# Values estimated by a neural network for materials that may not exist (not first-principles results)

With ML-r2SCAN, we obtain for Ca3In4Al [R32, No. 155] a daylight through a 10 nm film of 23.4 %.
With ML-r2SCAN+rVV10, we obtain for Pa2Ru3Te6 [R32] a daylight through a 10 nm film of 26.3 %.
Calculations on Ca2Ag3ZnSb4 [P-4m2] with ML-r2SCAN+rVV10 yield a daylight through a 10 nm film of 25.2 %.
Calculations on Mg4Sc3Zn6Sn2PdAu8 [P-3m1, No. 164] with ML-r2SCAN yield a daylight through a 10 nm film of 25.9 %.
Calculations on LaGa2RuB [P4/mmm, No. 123] with ML-r2SCAN yield a daylight through a 10 nm film of 26.6 %.
Calculations on Gd2Al6CoAg6Ge6 [I-4m2, No. 119] with ML-r2SCAN yield a daylight through a 10 nm film of 18.8 %.
Calculations on CaIrHf6 [P4/mmm, No. 123] with ML-r2SCAN yield a daylight through a 10 nm film of 24.6 %.
Calculations on LiUCo2B8 [Ama2, No. 40] with ML-r2SCAN yield a daylight through a 10 nm film of 25.4 %.
With ML-r2SCAN, we obtain for La2Pt3AuSi4 [P-4m2, No. 115] a daylight through a 10 nm film of 34.2 %.
Calculations on CuGe2 [Fm-3m, No. 225] with ML-r2SCAN yield a daylight through a 10 nm film of 14.1 %.
With ML-r2SCAN, we obtain for ZnAg8 [C2/m, No. 12] a daylight through a 10 nm film of 57.1 %.
With ML-r2SCAN, we obtain for ScRh3P2 [Imma, No. 74] a daylight through a 10 nm film of 22.7 %.
With ML-r2SCAN, we obtain for Hf6N [Pmma, No. 51] a daylight through a 10 nm film of 21.9 %.
Calculations on AuPdCd [Pnma, No. 62] with ML-r2SCAN yield a daylight through a 10 nm film of 34.8 %.
With ML-r2SCAN, we obtain for Mg2NiZnGe2 [Ibam, No. 72] a daylight through a 10 nm film of 34.5 %.
With ML-r2SCAN, we obtain for TiW3C4 [R-3m, No. 166] a daylight through a 10 nm film of 27.1 %.
Calculations on Y12Th10MgCo10 [Fm-3m, No. 225] with ML-r2SCAN yield a daylight through a 10 nm film of 19.8 %.
Calculations on RhAg7 [Fm-3m, No. 225] with ML-r2SCAN yield a daylight through a 10 nm film of 29.8 %.
With ML-r2SCAN, we obtain for Ba8Y3Sc3Zn3 [R3m, No. 160] a daylight through a 10 nm film of 36.6 %.
With ML-r2SCAN, we obtain for Li21Mg6AsRh4 [Pm] a daylight through a 10 nm film of 40.5 %.
With ML-r2SCAN, we obtain for MgSn6Al8 [R-3, No. 148] a daylight through a 10 nm film of 9.7 %.
Calculations on W2BIn [Immm] with ML-r2SCAN yield a daylight through a 10 nm film of 21.8 %.
Calculations on PaAsSe [Immm, No. 71] with ML-r2SCAN yield a daylight through a 10 nm film of 30.4 %.
Calculations on Pt3Co7 [C2/m, No. 12] with ML-r2SCAN yield a daylight through a 10 nm film of 17.8 %.